Learned estimates of DFT results.

At the ML-r2SCAN level, HfTiFe7As8Pt7 (I-4m2) shows a DOS at EF of 0.413 per eV per atom.
According to ML-r2SCAN, YPd2In (P4/mmm) has a ħω of the lowest plasmon of 11.9 eV.
At the ML-r2SCAN level, PrIr2Si2 (Fddd) shows a C13 of 131 GPa.
At the ML-r2SCAN level, Li4VO4(OH) (Pnma) shows a largest phonon band gap of 2510 1/cm.